Estimates for ideal, clean interfaces

formula & functional & work of separation per unit area [J/m^2] \\
\hline
Rb2HgO2(001) grown on InP(100) & ML-r²SCAN+rVV10 & 0.8 \\